Estimates for ideal, clean interfaces

crystal, method, remark, work of separation W_sep [J/m²]
I4/mcm Ta2B(101)/P63/mmc Zr2InN(0001) interface, ML-r²SCAN+rVV10, -, 4.26
P-62m Pd2Si(10-10)/P63/mmc Pm(0001) interface, ML-r²SCAN+rVV10, -, 3.58
Cmcm VB(010) on I4/mmm Nd2O2Te(103), ML-r²SCAN+rVV10, this method failed a lab check: work of separation, 1.97
Fdd2 Y3Ge5(011)/I41/amd YSi2(001) interface, ML-r²SCAN+rVV10, -, 1.97
Pm-3m FeRh(110)/P63/mmc AlTi4N3(0001) interface, ML-r²SCAN+rVV10, -, 4.68
P63/mmc MnSb(10-11) on Immm Sr2PdO3(001), ML-r²SCAN+rVV10, this method failed a lab check: work of separation, 1.04
TiN(001)/OsO2(101) interface, ML-r²SCAN+rVV10, "this method has passed no lab check, and failed one on pairs that react", 2.57
I4mm Pb2ZrTiO6(110) [perovskite (100)]/Pm-3m BaSnO3(100) interface, ML-r²SCAN+rVV10, -, 2.72